Estimated by a model fitted to DFT

When the Y-on-Zn substitution and Mn occupying one Zn site side by side in wurtzite ZnO is calculated with ML-HSE06 (remark: shallow levels aren't counted), the distance of the +2/+1 level below the conduction band is 2.02 eV.
We ran ML-estimated HSE06 on the nearest-neighbour pair of Ge substituting for Si and one Ta atom in place of a host Hf atom in hafnon, HfSiO4 (remark: shallow levels aren't counted) and found that its 0/-1 transition level relative to the CBM (downward) is 1.61 eV.
When the Cl_i-F_i pair in alpha-quartz GeO2 (space group P3121) is calculated with ML-estimated HSE06 (remark: shallow levels aren't counted), the 0/-2 level below the conduction band minimum is 1.05 eV.
We ran ML-predicted HSE06 on the In_Ge-Cr_i complex in diamond-cubic Ge (space group Fd-3m) (remark: shallow levels aren't counted) and found that its transition level below conduction band (+1/0) is 0.34 eV.
When the 1NN complex of a vacancy on the In sublattice with the Sc-on-Ga substitution in InGaZnO4 (space group P2/m) (an ordered alloy) is calculated with ML-predicted HSE06 (remark: shallow levels aren't counted), the depth of the -2/-3 level below the CBM is 1.49 eV.
We ran surrogate HSE06 on a complex of calcium substituting for tungsten and yttrium substituting for tungsten in 2H-WS2 (space group P63/mmc) (remark: shallow levels aren't counted) and found that its energy of the -2/-3 transition below the conduction band bottom is 0.02 eV.
We ran surrogate HSE06 on the first-neighbour pair formed by a single Co interstitial and Mo substituting for B in h-BN (space group P63/mmc) (remark: shallow levels aren't counted) and found that its ε(0/-1) measured down from the conduction band edge is 0.51 eV.
We ran ML-estimated HSE06 on one Mg atom in place of a host Hf atom as a nearest neighbour of a single In atom replacing Hf in Hf0.5Zr0.5O2 in hafnia's polar orthorhombic form, with Hf and Zr in alternate (001) planes (remark: shallow levels aren't counted) and found that its distance of the -1/-3 level below the conduction band is 4.05 eV.